A fitted model's guesses (not simulated directly):

Formula & Symmetry & System & Theory & Result \\
\hline
Ca2GaAs & P21/m & - & ML-DFT (r2SCAN) & permittivity at 633 nm (ε2) 9 \\
Sc4Cr6NiSn2Pt3 & P1 & (001) surface & ML-DFT (r2SCAN) & tensile surface stress averaged over directions 0.9 N/m \\
Sc$_{2}$Pd$_{4}$Ag$_{3}$ & C2/m, No. 12 & - & ML-DFT (r2SCAN) & rms Fermi velocity 4.9 ×10⁵ m/s \\
KAgTa$_{2}$Si$_{4}$O$_{14}$ & Pc, No. 7 & - & ML-DFT (r2SCAN) & vibrational free energy (50 K) 83 meV/atom \\
Nb3Ru4Ga & R-3m & - & ML-DFT (r2SCAN) & spin polarisation of current 18 % \\
ZrH$_{2}$At$_{2}$ & C2/m, No. 12 & - & ML-r2SCAN+rVV10 & estimated band gap with spin-orbit coupling 0.9 eV \\
Rb$_{2}$(OH)F (012) & P2$_{1}$/m, No. 11 & from the bulk band edges & ML-hybrid DFT (HSE06) & electron affinity -0.4 eV \\
LaAg$_{3}$Fe$_{4}$O$_{12}$ & Im$\bar{3}$, No. 204 & at 300 K & ML-r2SCAN+U & frequency below which heat is carried (50%) 67 cm-1 \\